- HfSiS/single-layer SnSe: ML-r2SCAN+rVV10 unrelaxed work of adhesion 0.38 J m⁻²
- Hf(0001)/single-layer SnSe2: ML-r2SCAN+rVV10 unrelaxed work of adhesion 6.79 J m⁻²
- monolayer WSe2 on W(111): ML-r2SCAN+rVV10 unrelaxed work of adhesion 1.34 J m⁻²
- Ru(10-11)/single-layer GeS: ML-r2SCAN+rVV10 unrelaxed work of adhesion 3.54 J m⁻²